Machine-learning estimates, not calculations

Q: What does ML-predicted r²SCAN+rVV10 give for cubic LaRu2(110) on top of orthorhombic CdP2(100) (remark: this method failed a lab check: work of separation)?
A: The work per unit area to separate the interface into two free surfaces is 1.96 J m-2.

Task: estimate the ML-predicted r²SCAN+rVV10 result for cubic TiRu(100) on top of cubic PbS(110) (remark: this method failed a lab check: work of separation).
Answer: work per unit area to separate the interface into two free surfaces 2.4 J m-2

Q: What does ML-predicted r²SCAN+rVV10 give for bct In(110) on top of tetragonal SnO2(100) (remark: this method failed a lab check: work of separation)?
A: The work per unit area to separate the interface into two free surfaces is 1.01 J m-2.

Q: What does ML-predicted r²SCAN+rVV10 give for orthorhombic Mo2C(010) on top of CsCl-type ErMg(110)?
A: The work per unit area to separate the interface into two free surfaces is 3.68 J m-2.

Q: What does ML-predicted r²SCAN+rVV10 give for cubic ScSb(100) on top of triclinic Nb2Se9(010) (remark: this method failed a lab check: work of separation)?
A: The work per unit area to separate the interface into two free surfaces is 0.67 J m-2.

Q: What does ML-predicted r²SCAN+rVV10 give for rutile-type IrO2(100) on top of hexagonal Hf(0001)?
A: The work per unit area to separate the interface into two free surfaces is 6.53 J m-2.

Task: estimate the ML-predicted r²SCAN+rVV10 result for α-Al(110) on top of orthorhombic SrHfO3(101) (remark: this method failed a lab check: work of separation).
Answer: work per unit area to separate the interface into two free surfaces 1.63 J m-2

Task: estimate the ML-predicted r²SCAN+rVV10 result for cubic ScSb(100) on top of monoclinic Ni3Sn4(100).
Answer: work per unit area to separate the interface into two free surfaces 1.87 J m-2

Task: estimate the ML-predicted r²SCAN+rVV10 result for tetragonal NbTe4(111) on top of trigonal CaMg2Sb2(0001) (remark: this method failed a lab check: work of separation).
Answer: work per unit area to separate the interface into two free surfaces 0.68 J m-2

Task: estimate the ML-predicted r²SCAN+rVV10 result for A15 W(110) on top of cubic Lu2Ti2O7(110) (remark: this method failed a lab check: work of separation).
Answer: work per unit area to separate the interface into two free surfaces 1.99 J m-2

Task: estimate the ML-predicted r²SCAN+rVV10 result for cubic LaCd(110) on top of tetragonal AlGaAs2(100) [zincblende (110)] (remark: this method failed a lab check: work of separation).
Answer: work per unit area to separate the interface into two free surfaces 1.89 J m-2

Q: What does ML-predicted r²SCAN+rVV10 give for cubic Fe4N(100) on top of α-W(111)?
A: The work per unit area to separate the interface into two free surfaces is 5.64 J m-2.

Task: estimate the ML-predicted r²SCAN+rVV10 result for SiO2(100) (P41212) on top of rhombohedral RbLuO2(10-14).
Answer: work per unit area to separate the interface into two free surfaces 1.96 J m-2

Task: estimate the ML-predicted r²SCAN+rVV10 result for hexagonal Co(0001) on top of orthorhombic PdP2O6(210) (remark: this method failed a lab check: work of separation).
Answer: work per unit area to separate the interface into two free surfaces 1.37 J m-2

Q: What does ML-predicted r²SCAN+rVV10 give for monoclinic ZrTe3(001) on top of cubic FeNi3(110)?
A: The work per unit area to separate the interface into two free surfaces is 1.76 J m-2.

Q: What does ML-predicted r²SCAN+rVV10 give for orthorhombic LaRh(001) on top of hexagonal ScTe(10-11)?
A: The work per unit area to separate the interface into two free surfaces is 1.85 J m-2.

Task: estimate the ML-predicted r²SCAN+rVV10 result for cubic InAs(110) on top of cubic perovskite RbGeI3(110).
Answer: work per unit area to separate the interface into two free surfaces 0.25 J m-2

Q: What does ML-predicted r²SCAN+rVV10 give for body-centered cubic Mo(111) on top of orthorhombic AgCuS(001) (remark: this method failed a lab check: work of separation)?
A: The work per unit area to separate the interface into two free surfaces is 3.22 J m-2.

Task: estimate the ML-predicted r²SCAN+rVV10 result for face-centered cubic Pd(111) on top of cubic LiBr(100) (remark: this method failed a lab check: work of separation).
Answer: work per unit area to separate the interface into two free surfaces 0.67 J m-2

Task: estimate the ML-predicted r²SCAN+rVV10 result for hexagonal MoC(10-10) on top of orthorhombic YAlO3(001) (remark: this method failed a lab check: work of separation).
Answer: work per unit area to separate the interface into two free surfaces 1.4 J m-2

Q: What does ML-predicted r²SCAN+rVV10 give for tetragonal Cu2ZnSiTe4(110) on top of orthorhombic LaLuO3(100)?
A: The work per unit area to separate the interface into two free surfaces is 0.85 J m-2.

Task: estimate the ML-predicted r²SCAN+rVV10 result for I4/m Hf5Te4(100) on I4/m Zr5Te4(100).
Answer: work per unit area to separate the interface into two free surfaces 1.89 J m-2

Task: estimate the ML-predicted r²SCAN+rVV10 result for L12 TmIn3(111) on top of trigonal IrGe4(0001).
Answer: work per unit area to separate the interface into two free surfaces 2.3 J m-2

Task: estimate the ML-predicted r²SCAN+rVV10 result for hexagonal ZrNi3(10-10) on top of tetragonal Ta4N5(100).
Answer: work per unit area to separate the interface into two free surfaces 3.3 J m-2

Task: estimate the ML-predicted r²SCAN+rVV10 result for monoclinic CuAl(10-1) on top of C54 RuAl2(101) (remark: this method failed a lab check: work of separation).
Answer: work per unit area to separate the interface into two free surfaces 2.91 J m-2

Task: estimate the ML-predicted r²SCAN+rVV10 result for cubic ZrRu(100) on top of monoclinic In2Ge2O7(010) (remark: this method failed a lab check: work of separation).
Answer: work per unit area to separate the interface into two free surfaces 3.13 J m-2

Q: What does ML-predicted r²SCAN+rVV10 give for Cu3Au-type HfIr3(111) on top of hexagonal BeO(0001)A (remark: this method failed a lab check: work of separation)?
A: The work per unit area to separate the interface into two free surfaces is 2.14 J m-2.

Task: estimate the ML-predicted r²SCAN+rVV10 result for hexagonal MoP(0001) on top of hexagonal SrAgP(0001) (remark: this method failed a lab check: work of separation).
Answer: work per unit area to separate the interface into two free surfaces 3.09 J m-2

Task: estimate the ML-predicted r²SCAN+rVV10 result for orthorhombic ScGe(010) on top of cubic YbHg(100).
Answer: work per unit area to separate the interface into two free surfaces 1.84 J m-2

Task: estimate the ML-predicted r²SCAN+rVV10 result for Cd(0001) bonded to Si3N4(0001) (β-silicon nitride structure) (remark: this method failed its lab check).
Answer: reversible work per unit area to separate the interface into two free surfaces 0.94 J m-2

Task: estimate the ML-predicted r²SCAN+rVV10 result for Im-3m Mo(110) on P63mc MoN(10-11).
Answer: work per unit area to separate the interface into two free surfaces 4.27 J m-2

Q: What does ML-predicted r²SCAN+rVV10 give for bcc Cr(100) on top of bcc Cs(100)?
A: The work per unit area to separate the interface into two free surfaces is 0.59 J m-2.